Correction: the ML-estimated highest zone-center phonon frequency of Cr2K2S7 is 459 cm-1.

The ML-estimated highest phonon frequency of Na3Al2(SbO4)3 is 861 cm⁻¹ at ambient temperature.

yeah Zr3Ge2 has an ML-estimated highest zone-center phonon frequency of 280 cm⁻¹

Ni2AlSbO6 has a room-temperature ML-estimated highest optical phonon frequency of 753 wavenumbers.

# ML-estimated highest zone-centre phonon frequency of ZnCs4P2: 396 cm⁻¹

ReCdCa2O6 is described by an ML-estimated highest Γ-point phonon frequency of 711 cm-1.